Zr2Ga (I4/mmm, No. 139)
functional: ML-r2SCAN
electron-phonon resistivity at 300 K: 41.8 micro-ohm cm

Y2O3-TeO2-MgO glass (molar ratio 40.8:47.9:11.3)
functional: ML-r2SCAN
remark: a learned potential made the glass
energy of formation: -2.77 eV/atom

Sc2YbN (Pmmn, No. 59)
functional: ML-r2SCAN, quasi-harmonic to first order
direction-averaged linear expansion coefficient α_L(300 K) computed with the r2SCAN functional: 9.1 ×10⁻⁶ K⁻¹

K2YGaBr6 (R3, No. 146)
functional: ML-HSE06
predicted energy band gap: 4.16 eV

In0.8125Ga0.1875As0.5625P0.4375/In0.5Al0.375Ga0.125P on GaAs(110)
functional: ML-HSE06 + spin-orbit coupling
remark: this method failed a lab check
valence band discontinuity ΔE_v (positive if higher in the first layer): 0.75 eV

NaAlGaAgTe2Se2 (P21/c)
functional: ML-r2SCAN
lattice contribution to the thermal conductivity at 300 K (directional average, single isotope per element, r2SCAN + BTE): 0.51 W/mK

P63mc InN(11-20) on I-42d CuAlS2(101)
functional: ML-r2SCAN+rVV10 with HSE06 band edges
valence band discontinuity ΔE_v (positive if higher in the film): -0.29 eV

MgAlSbTe (0 1 0) surface (Pc, No. 7)
functional: ML-r2SCAN+rVV10
IP: 5.41 eV

HfSc3N2 (Amm2)
functional: ML-PBEsol
shear modulus of elasticity: 81 GPa

CaSnO3/PbHf0.5Ti0.5O3 on CaZrO3(001)
functional: an ML model of a dielectric-dependent hybrid + spin-orbit coupling
remark: this method failed a lab check
conduction band discontinuity ΔE_c (positive if higher in the second layer): 0.09 eV

Cs2AgCrSe4 (Fddd)
functional: ML-r2SCAN+rVV10
enthalpy of formation: -0.84 eV/atom

junction between InxGa1−xN (x = 0.3125) and InxGa1−xN (x = 0.1875), strained to In0.1875Ga0.8125N (10−10)
functional: ML-HSE06 + spin-orbit coupling
remark: this method failed a lab check
conduction band discontinuity ΔE_c (positive if higher in the second layer): 0.24 eV

In(101) on Si3N4(10−10) (β-silicon nitride structure)
functional: ML-r2SCAN+rVV10 with HSE06 band edges
electron barrier height: 3.40 eV

Ag3(PF6)I2 (C2/m, No. 12)
functional: ML-r2SCAN+rVV10
electron band mass: 0.42 m₀

Fe3Cr/a-HfSiO4 interface
functional: ML-r2SCAN
remark: a learned potential made the glass; this method failed a lab check
metal gate effective work function: 4.34 eV

La3Sm3Cr5Ge10 (P2_1/m, No. 11)
functional: ML-r2SCAN
electron-phonon resistivity at 300 K: 179 micro-ohm cm

Ba2PdGa7 (P-4m2, No. 115), Pd and Ba on each other's sites, charge: 0
functional: ML-r2SCAN
E_f (close antisite pair): 2.86 eV

junction between AlAs1−xPx (x = 0.25) and InxGa1−xP (x = 0.125), strained to GaAs (001)
functional: ML-HSE06 + spin-orbit coupling
remark: this method failed a lab check
conduction band discontinuity ΔE_c (positive if higher in the second layer): 0.15 eV

LaAgBi2S5 (Cmc21)
functional: ML-r2SCAN+rVV10
electron band mass: 0.48 m₀

MgBeSe2 (I-42d), F on Se's site
functional: an ML model of the study of a defect (r2SCAN, against HSE06's band edges)
remark: further charges may be stable
defect formation energy E_f (E_F at midgap, most favorable chemical potentials): 1.43 eV

Bi in the Cu matrix (T = 900 K)
functional: ML-r2SCAN
grain boundary segregation free energy: -1.00 eV

Zn2MoO4(TeO3) (P2_1, No. 4), absolute temperature 300 K
functional: ML-r2SCAN
lattice thermal conductivity κ_l in the absence of isotopic disorder: 1.37 W/mK

CaCu4Sb2 (P4_2/mnm, No. 136), Ca and Cu on each other's sites, charge: 0
functional: ML-r2SCAN
E_f (close antisite pair): 2.66 eV

Yb(OH)2Br (C2221)
functional: ML-r2SCAN+rVV10
hole mass: 2.03 m₀

V3Ir/cadmium sulfide (10-10) contact
functional: ML-r2SCAN with HSE06 band edges
remark: this method failed a lab check
electron barrier height: 0.11 eV

In0.125Al0.875As0.375P0.625/In0.3125Al0.125Ga0.5625As0.5Sb0.5 on Cd0.5625Mg0.4375S(001)
functional: ML-HSE06 + spin-orbit coupling
remark: this method failed a lab check
valence band discontinuity ΔE_v (positive if higher in the first layer): -1.20 eV

rubidium magnesium hydride (Pm-3m, No. 221)
functional: ML-DD-r2SCANH
predicted energy band gap: 5.09 eV

Ra(AsF6)2 (P1, No. 1)
functional: ML-r2SCAN+rVV10
shear modulus of elasticity: 7.9 GPa

Re3In/a-ZrO2 interface
functional: ML-r2SCAN
remark: a learned potential made the glass; this method failed a lab check
metal gate effective work function: 4.18 eV

Al2O3-HfO2-Li2O glass (molar ratio 30.2:56.1:13.7)
functional: ML-r2SCAN
remark: a learned potential made the glass
dielectric constant κ (static): 13.0

Al0.0625Ga0.9375Sb/Si0.53125Ge0.46875 on Hg0.125Mg0.875Se(001)
functional: ML-HSE06 + spin-orbit coupling
remark: this method failed a lab check
conduction band discontinuity ΔE_c (positive if higher in the second layer): -0.72 eV

Sc2SSe2 (Cmcm, No. 63), bromine dopant on a selenium site (BrSe)
functional: ML-HSE06
remark: further charges may be stable
donor level (+/0) above E_v: 1.24 eV